Ca₄SnF₁₀ (C2/m, #12) by ML-r2SCAN+U -> m_e* 1.24 m₀
Ca₃Ag₄Ge₄ (Immm, #71) by ML-r2SCAN meta-GGA -> K_0 68 GPa